{"formula": "SrSiO3", "sg": "No. 15", "case": "V(O)[0], O-rich", "xc": "ML-DFT (r2SCAN)", "defect formation energy [eV]": 5.77}
{"formula": "HfLu2SiO7", "sg": "No. 15", "case": "V(O)[0], O-rich", "xc": "ML-DFT (r2SCAN)", "defect formation energy [eV]": 6.33}
{"formula": "PdGe2O6", "sg": "No. 15", "case": "V(O)[0], O-rich", "xc": "ML-r²SCAN+U", "defect formation energy [eV]": 1.97}
{"formula": "Ba2PdTeO6", "sg": "C2/m", "case": "neutral Ba vacancy, Ba-rich", "xc": "ML-DFT (r2SCAN)", "defect formation energy [eV]": 8.50}
{"formula": "Ti3Tb2SeS5", "sg": "No. 141", "case": "V(Tb)[0], Tb-rich", "xc": "ML-DFT (r2SCAN)", "defect formation energy [eV]": 3.04}
{"formula": "Sn3As3P", "sg": "I213", "case": "neutral Sn vacancy, Sn-rich", "xc": "ML-r²SCAN+rVV10", "defect formation energy [eV]": 1.92}
{"formula": "In2NiO5", "sg": "No. 63", "case": "V(Ni)[0], Ni-rich", "xc": "ML-r²SCAN+U", "defect formation energy [eV]": 5.22}
{"formula": "GeAs4Se8", "sg": "F-43m", "case": "neutral Ge vacancy, Ge-rich", "xc": "ML-r²SCAN+rVV10", "defect formation energy [eV]": 1.57}
{"formula": "Cd3Mg8SrS12", "sg": "No. 1", "case": "V(S)[0], S-rich", "xc": "ML-r²SCAN+rVV10", "defect formation energy [eV]": 3.56}
{"formula": "B3Pd2Pt3Au2", "sg": "No. 123", "case": "V(B)[0], B-rich", "xc": "ML-DFT (r2SCAN)", "defect formation energy [eV]": -0.01}
{"formula": "Be4TiN4", "sg": "P2/c", "case": "neutral N vacancy, N-rich", "xc": "ML-DFT (r2SCAN)", "defect formation energy [eV]": 3.70}
{"formula": "Sn6PdSr2", "sg": "No. 164", "case": "V(Sr)[0], Sr-rich", "xc": "ML-DFT (r2SCAN)", "defect formation energy [eV]": 2.65}
{"formula": "MnInGaS4", "sg": "P3m1", "case": "neutral Ga vacancy, Ga-rich", "xc": "ML-DFT (r2SCAN)", "defect formation energy [eV]": 2.41}
{"formula": "Cu14In7Sc8Y7I14O26", "sg": "No. 99", "case": "V(Sc)[0], Sc-rich", "xc": "ML-DFT (r2SCAN)", "defect formation energy [eV]": 7.18}
{"formula": "TiCo7Ni2Sn8", "sg": "P1", "case": "neutral Co vacancy, Co-rich", "xc": "ML-DFT (r2SCAN)", "defect formation energy [eV]": -0.07}
{"formula": "Zr5Ru4Ir4", "sg": "I4/m", "case": "neutral Ir vacancy, Ir-rich", "xc": "ML-DFT (r2SCAN)", "defect formation energy [eV]": 2.12}
{"formula": "AgPt2Sc", "sg": "No. 123", "case": "V(Sc)[0], Sc-rich", "xc": "ML-DFT (r2SCAN)", "defect formation energy [eV]": 4.02}
{"formula": "Zr5N6", "sg": "No. 12", "case": "V(Zr)[0], Zr-rich", "xc": "ML-DFT (r2SCAN)", "defect formation energy [eV]": 4.23}
{"formula": "Zn3GaAsS3", "sg": "Pmm2", "case": "neutral S vacancy, S-rich", "xc": "ML-DFT (r2SCAN)", "defect formation energy [eV]": 3.62}
{"formula": "SrGeV2O8", "sg": "No. 147", "case": "v(O)[0], O-rich", "xc": "ML-DFT (r2SCAN)", "defect formation energy [eV]": 4.29}
{"formula": "PbLi2GeSe4", "sg": "No. 121", "case": "V(Se)[0], Se-rich", "xc": "ML-DFT (r2SCAN)", "defect formation energy [eV]": 1.75}
{"formula": "VCr3Mg2S8", "sg": "No. 166", "case": "v(S)[0], S-rich", "xc": "ML-DFT (r2SCAN)", "defect formation energy [eV]": 3.25}
{"formula": "Ag2ZnC2S6", "sg": "No. 148", "case": "V(S)[0], S-rich", "xc": "ML-hybrid DFT (HSE06)", "defect formation energy [eV]": 1.33}
{"formula": "NiGeSe", "sg": "No. 29", "case": "V(Se)[0], Se-rich", "xc": "ML-r²SCAN+rVV10", "defect formation energy [eV]": 2.83}